Learned estimates of DFT results for materials that may not exist (not first-principles results).

With ML-r2SCAN+rVV10 with HSE06 band edges, we obtain for rhombohedral NaRhO2(0001) on cubic La2Hf2O7(110) a band offset VBM(NaRhO2) − VBM(La2Hf2O7) of 2.43 eV.
With ML-HSE, we obtain for cubic Cs2RbScF6 (Fm-3m) an estimated band gap of 8.96 eV.